However they are worded, all statements below give machine-learned estimates of the named method's results, not calculations or measurements. Some random noise has been added.

Question: For the W_i defect at the PdSn3/Si(001) interface (remark: an idealized interface), what is the dopant segregation energy in surrogate r²SCAN? Answer: -2.0 eV.
Turning to Cr at an interstitial site complexed with vanadium at an interstitial site in zinc-blende Si$_{0.5}$Ge$_{0.5}$ (ordered arrangement of the alloy atoms), the surrogate HSE06 pairing energy for neutral defects (energy cost of separating the pair) amounts to 1.2 eV.
The surrogate r2SCAN+rVV10 prediction for the relaxed separation energy per unit area of Pt(111) deposited over F at 6.3 atoms per nm² on Ni2B(101) (CuAl2 structure) (remark: this method has passed no lab check, and failed one on pairs that react) is 1.04 J m-2.
The entry for tantalum substituting for germanium complexed with barium substituting for silicon in zinc-blende Si0.5Ge0.5 (F-43m, modeled as an ordered alloy) records the surrogate HSE06 pairing energy for neutral pair from neutral constituents (energy released on pairing) as 3.4 eV.
With surrogate HSE06, the binding energy (positive if they attract) (between neutral defects) for a complex of a substitutional Au atom and the Au interstitial in α-germanium is 1.37 eV.
For a magnesium–cobalt defect pair (Mg_{Ga}–Co_{In}) in CuAu-I ordered InGaAs2 (ordered alloy structure), the surrogate HSE06 E_bind (neutral pair from neutral constituents, positive if bound) is 0.3 eV.
The surrogate r²SCAN number for the solute segregation energy (energy with the dopant at its preferred interface site less that with it in the semiconductor) of Ga at a site normally held by Si sitting between the a-Sn0.6Zn0.4O1.6 film and the Si(001) surface (remark: an idealized interface; a learned potential made the glass) is -0.2 eV.
Surrogate r²SCAN interfacial work of separation (both surfaces relaxed, impurity retained by the one that binds it more strongly) for Cu(111) on MoB2(10-14) (rhombohedral MoB2 structure) with Cr at a coverage of 0.17 ML between them (remark: not checked against measurements): about 2.7 J m-2.
In this work, the relaxed separation energy per unit area for Pd(111) on WC-terminated W2C(110) (ζ-Fe2N structure) with 5.0 atoms of S per square nanometre trapped beneath the film (remark: not checked against measurements) at the surrogate r²SCAN level is 1.5 J m-2.
Here the binding energy Eb (isolated defects minus complex) for neutral defects for a nearest-neighbor Si_La–Ti_La pair in hexagonal lanthanum(III) oxide (P-3m1, #164) is given by surrogate HSE06 as -0.19 eV.
Surrogate HSE06 complex binding energy (positive if bound) for neutral defects for La on Si's site next to interstitial Ta in diamond cubic Si (Fd-3m): 2.6 eV.
Next is the Ti-Ti pair (Ti(Ga)–Ti(i)) in 3C-GaP, where surrogate HSE06 puts the binding energy (positive if they attract) (between neutral defects) at about 1.4 eV.
[surrogate r2SCAN+rVV10] The impurity-modified work of separation for NiAl(110) bonded to BeAl2O4(100) (olivine structure) with 3.1 atoms of Cr per square nanometre in between (remark: this method failed a lab check: a work of adhesion's change between two substrates) is 2.35 J m-2.
As for the Al_i defect at the plane of contact between Y and Si(001) (remark: an idealized interface), the best-site segregation energy (interface minus semiconductor interior) with surrogate r²SCAN comes out at -1.9 eV.
The predicted Eb (neutral pair from neutral constituents, positive means attraction) for the V_S–C_i pair in zinc-blende SZn, using surrogate HSE06, is about 4.7 eV.
